These calculated values have been blurred a little, so none is exact.

Within the approximate HSE06 hybrid DFT approximation, the complex binding energy for neutral pair from neutral constituents (positive if bound) for the (Ga_Al + Zr_Al) complex in wurtzite AlN takes the value -0.4 eV.
For the W_sep of cubic PrH2(111) on a β-Co(111) substrate, approximate r2SCAN+rVV10 yields about 2.53 J m⁻².
Approximate r2SCAN meta-GGA puts the segregation energy per point defect for a Σ5(210) grain boundary in Mo with C in hole 3 at -2.36 eV.
For the (N_B + H_i) complex in h-BN, the complex binding energy for neutral pair from neutral constituents (positive if bound) at the approximate HSE06 hybrid DFT level of theory is 2.58 eV.
Checked the approximate HSE06 hybrid DFT complex binding energy for neutral pair from neutral constituents (positive if bound) for In on Sn's site next to Zn on Sn's site in rutile SnO2 (P42/mnm) (remark: the host may rearrange around In_Sn–Zn_Sn(0)) and got about 1.0 eV.
In the approximate HSE06 hybrid DFT description of Si on In's site next to interstitial H in zinc-blende InP (F-43m), the complex binding energy for neutral pair from neutral constituents (positive if bound) is about 1.05 eV.
Question: For Pm-3m ZrIr3(100) on P42/mnm MgF2(110) (remark: this method failed a lab check: work of separation), what is the W_sep in approximate r2SCAN+rVV10? Answer: about 1.40 J m⁻².
For Fm-3m PbSe(110) on Pm-3m LaAlO3(110), the approximate r2SCAN+rVV10 with HSE06 band edges CBO (PbSe − LaAlO3) is -1.9 eV.
[approximate HSE06 + SOC] The CBO (In0.125Ga0.875N − Al0.1875Ga0.8125N) for the AlxGa1−xN (x = 0.1875)/InxGa1−xN (x = 0.125) heterojunction, coherently strained to (0001)-oriented GaN is -0.4 eV.
For a ZrSe2/BiITe heterobilayer (remark: this method failed a lab check: barrier for holes), the approximate r2SCAN+rVV10 with HSE06 band edges VBO (BiITe − ZrSe2) is -0.13 eV.
Question: For Al0.5Ga0.5As on (001) GaAs with Sb substitution for As at the interface (0.78×10¹⁴ per cm²), what is the interface segregation energy with respect to a bulk-like site in Al0.5Ga0.5As in approximate r2SCAN meta-GGA? Answer: -0.1 eV.
Estimated E_seg (from bulk Si) for C in place of Ge or Si at the interface of Si0.5Ge0.5 on Si(001) (1.69×10¹⁴ per cm²) (remark: the alloy is an ordered stand-in) (approximate r2SCAN meta-GGA): -0.07 eV.
Within the approximate r2SCAN meta-GGA approximation, the interface segregation energy with respect to a bulk-like site in GaN for Al0.25Ga0.75N on (0001) GaN with Sb substitution for N at the interface (2.85×10¹⁴ per cm²) takes the value 0.0 eV.
Method: approximate HSE06 hybrid DFT; property: interface segregation energy with respect to a bulk-like site in GaN; structure: Al incorporated on Ga or In sites at the In0.25Ga0.75N/GaN(0001) heterojunction interface (2.85×10¹⁴ per cm²); value: about -0.1 eV.
Next is migration of the Ga interstitial in α-quartz O2Si (P3221, 3+ charge state), where approximate HSE06 hybrid DFT puts the migration energy barrier along the [0 0 1] direction at 0.3 eV.
For the trigonal Si3N4(10-10)/cubic PbTe(110) heterojunction, we find the approximate r2SCAN+rVV10 with HSE06 band edges CBO (Si3N4 − PbTe) to be 4.2 eV.
The short answer is that the approximate r2SCAN meta-GGA interface segregation energy with respect to a bulk-like site in GaN for In incorporated on Al or Ga sites at the Al0.25Ga0.75N/GaN(0001) heterojunction interface (2.85×10¹⁴ per cm²) is -0.03 eV.
If approximate r2SCAN meta-GGA is used for the (C_Si + V_Si) complex in 4H-CSi (remark: C_Si–v_Si can rearrange into a lower defect), the resulting ε(−2/−3) − E_v is about 2.90 eV.
